ML-r²SCAN+U predicts that CrSbO2 in C2/m has a 44 component of the elastic stiffness tensor in Voigt notation of 37.9 GPa.

ML-r²SCAN+rVV10 and r²SCAN gives AlGe2NaP4 in Pc, #7 a piezoelectric voltage constant g_33 maximized over crystal orientation of 34 mV m/N.

ML-r²SCAN shifted to the HSE06 gap predicts that Hf5W3O19 in C2 has a predicted onset energy in excess of the band gap E_g of 0.212 eV.

ML-DFT-r2SCAN gives Au3Ca in Pmmn, #59 a DOS at the Fermi level of 0.303 per eV per atom.

ML-DFT-r2SCAN predicts that Ir3Re2Rh2 in I4/mmm, #139 has an elastic anisotropy (universal index) of 0.254.

ML-DFT-r2SCAN predicts that Ga4InN2S in P-6m2, #187 has an imaginary part of the interband dielectric function at 5 eV of 8.09.

ML-DFT-r2SCAN predicts that Ba2Se3In5 in Ibam has a daylight transmittance of a 10 nm film of 36.7 %.

ML-DFT-r2SCAN predicts that Ag5FO2 in Cm, #8 has an imaginary part of the interband dielectric function at 3 eV of 6.35.

ML-DFT-r2SCAN predicts that Al4InMg5 in P4/mmm, #123 has a largest principal value of ω_p of 9.07 eV.

ML-r²SCAN+rVV10 gives Cu3Ga4Se8 in P-4, #81 a vibrational free energy at 1000 K of -421 meV per atom.

ML-DFT-r2SCAN predicts that Mn2Ni8Pt4Zn3 in I4/mmm, #139 has a reflectivity (450 nm) of 59.2 %.

ML-r²SCAN+rVV10 predicts that AgCl6ReTl in C2, #5 has a m*_DOS (electrons) of 6.1 m_e.

ML-r²SCAN+rVV10 predicts that GeSe3Si in Pm, #6 has a vibrational free energy at 1000 K of -419 meV per atom.

ML-DFT-r2SCAN gives LaO3Rh in P21/m, #11 a m*_DOS (electrons) of 3.4 m_e.

ML-r²SCAN+U predicts that SrCu3Tc4O12 in P-1 has a maximum atomic magnetic moment μ_max of 1.57 Bohr magnetons.

ML-DFT-r2SCAN predicts that AlO3Si in P-31m, #162 has an isochoric specific heat capacity (298 K) of 0.733 kJ/(kg K).

ML-DFT-r2SCAN gives ZrPd3Sn2 in P63/mmc a ν of 0.365.

ML-DFT-r2SCAN predicts that Si2Sr in P-3m1, #164 has a daylight transmittance of a 10 nm film of 29.7 %.

ML-DFT-r2SCAN gives Cr3Fe2Mg in P4/mmm, #123 an imaginary part of the interband dielectric function at 1 eV of 33.6.

ML-r²SCAN+U predicts that CrNbO6 in P-1 (at 300 K) has a percentage contribution of four-phonon processes to the scattering of heat-carrying phonons of 21.7.

ML-DFT-r2SCAN gives CuMgHg2Se4 in Imm2 a largest phonon band gap of 44 cm-1.

ML-DFT-r2SCAN predicts that K3CuNp2O9 in P-1 has a mass per unit volume of 5.78 g/cm^3.

ML-DFT-r2SCAN predicts that AgYZn in P-62m, #189 has a reflectivity (633 nm) of 56.2 %.

ML-DFT-r2SCAN gives Pb5SnPt4 in P4/mmm a crystal binding energy relative to isolated atoms of 4.18 eV per atom.